Q: What does ML-r2SCAN+U give for Pa and Ni on each other's sites in Ba3NiPa2O9 (space group P-3m1) (charge: 0)?
A: The energy to exchange two nearby atoms is 1.78 eV.

Q: What does ML-DFT-r2SCAN give for Ir and P on each other's sites in Y2Ir5P2 (space group R-3m) (charge: 0)?
A: The energy to exchange two nearby atoms is 2.23 eV.

Task: estimate the ML-DFT-r2SCAN result for Ti and V on each other's sites in Ti3VN4 (space group Pm-3m) (charge: 0).
Answer: energy to exchange two nearby atoms 0.22 eV

Task: estimate the ML-r2SCAN+rVV10 result for K and Cs on each other's sites in CsKSe (space group Pnma) (charge: 0).
Answer: energy to exchange two nearby atoms 0.27 eV